Rough figures, taken from calculations and perturbed at random

approximate HSE06 run on hafnium(IV) silicate (HfSiO4) [I41/amd], phosphorus at the silicon position neighboring a silicon-on-hafnium antisite defect finished: E_b (P_Si^+ + Si_Hf^- → (P_Si-Si_Hf)^0, > 0 is attractive) = 0.73 eV
approximate HSE06 run on α-quartz silicon(IV) oxide [P3221], carbon at the silicon position neighboring fluorine at the oxygen position (remark: the host may rearrange around F_O(0)) finished: E_b (neutral defects, > 0 is attractive) = 2.47 eV
approximate HSE06 run on zinc-blende InP [F-43m], Zn on In's site next to a vacancy of In (remark: Zn_In–v_In(0) can rearrange into a lower defect; the host may rearrange around Zn_In–v_In(0); Zn_In–v_In can rearrange into a lower defect; v_In(0) can rearrange into a lower defect; the host may rearrange around v_In(0); v_In can rearrange into a lower defect) finished: E_b (Zn_In^- + Vac_In^0 + h⁺ → (Zn_In-Vac_In)^0, > 0 is attractive) = 1.77 eV
approximate HSE06 run on baddeleyite-type hafnium(IV) oxide, barium at the hafnium position neighboring yttrium at the hafnium position (remark: Ba_Hf–Y_Hf(0) has rearranged away from the named sites; the host may rearrange around Ba_Hf–Y_Hf(0); the host may rearrange around Ba_Hf(+1); a lower state of Ba_Hf(+1) may be missing) finished: E_b (Ba_Hf^+ + Y_Hf^- → (Ba_Hf-Y_Hf)^0, > 0 is attractive) = 0.69 eV
approximate HSE06 run on indium gallium zinc oxide (InGaZnO4) [P2/m], nitrogen at the oxygen position neighboring a zinc vacancy defect, long-range-ordered alloy (remark: the host may rearrange around N_O–v_Zn(+5); N_O–v_Zn(+5) may not be converged; N_O–v_Zn can rearrange into a lower defect; N_O(+4) may not be converged; the host may rearrange around v_Zn(+1); a lower state of v_Zn(+1) may be missing) finished: E_b (N_O^4+ + Vac_Zn^+ → (N_O-Vac_Zn)^5+, > 0 is attractive) = 3.38 eV
approximate HSE06 run on bixbyite In2O3 [Ia-3], Zn on In's site next to interstitial H finished: E_b (Zn_In^0 + H_i^+ → (Zn_In-H_i)^+, > 0 is attractive) = 0.46 eV
approximate HSE06 run on cubic diamond (carbon), nitrogen at a substitutional site neighboring silicon at a substitutional site finished: E_b (N_C^- + Si_C^0 → (N_C-Si_C)^-, > 0 is attractive) = 1.39 eV
approximate HSE06 run on rhombohedral LaAlO3 [R-3c], Si on Al's site next to Sr on La's site finished: E_b (Fermi energy at the valence band edge, > 0 is attractive) = -0.2 eV